orthorhombic bismuth fluoride [Pnma] by ML-r2SCAN with spin–orbit coupling -> r2SCAN gap with the coupling 4.52 eV
triclinic Se$_{34}$H$_{32}$Zr$_{4}$O$_{8}$Zn$_{2}$ [P-1] by ML-r2SCAN with spin–orbit coupling -> r2SCAN gap with the coupling 1.73 eV
triclinic Se$_{32}$H$_{30}$N$_{2}$O$_{8}$ [P1] by ML-r2SCAN with spin–orbit coupling -> r2SCAN gap with the coupling 1.71 eV
orthorhombic InAg$_{3}$Ba$_{3}$Te$_{6}$ [Cmc2$_{1}$] by ML-r2SCAN with spin–orbit coupling -> r2SCAN gap with the coupling 0.90 eV